{"compound": "AuAl2/InGaP2(110) metal-semiconductor junction", "method": "ML-r²SCAN", "specific interface energy γi [J m-2]": 0.8}
{"compound": "VNi3/InAlP2(110) metal-semiconductor junction", "method": "ML-r²SCAN", "specific interface energy γi [J m-2]": 0.6}
{"compound": "ZrRu2/GaN(10-10) metal-semiconductor junction", "method": "ML-r²SCAN", "specific interface energy γi [J m-2]": 0.9}
{"compound": "Mg2Cu/AlGaSb2(001) metal-semiconductor junction", "method": "ML-r²SCAN", "specific interface energy γi [J m-2]": 0.3}
{"compound": "NbB/GaN(10-10) metal-semiconductor junction", "method": "ML-r²SCAN", "specific interface energy γi [J m-2]": 2.0}
{"compound": "LaIr2 on Si(001)", "method": "ML-r²SCAN", "specific interface energy γi [J m-2]": -0.3}
{"compound": "Hf2Ni/InGaAs2(110) metal-semiconductor junction", "method": "ML-r²SCAN", "specific interface energy γi [J m-2]": -0.1}
{"compound": "HfW2 on F-terminated diamond(001)", "method": "ML-r²SCAN", "specific interface energy γi [J m-2]": -1.3}
{"compound": "TiIr/GaP(110) metal-semiconductor junction", "method": "ML-r²SCAN", "specific interface energy γi [J m-2]": 0.6}
{"compound": "ZrNi/AlGaAs2(110) metal-semiconductor junction", "method": "ML-r²SCAN", "specific interface energy γi [J m-2]": 0.1}
{"compound": "ZrB12/ZnS(110) metal-semiconductor junction", "method": "ML-r²SCAN", "specific interface energy γi [J m-2]": 1.6}
{"compound": "La2Sn5/diamond(111) metal-semiconductor junction", "method": "ML-r²SCAN", "specific interface energy γi [J m-2]": 3.2}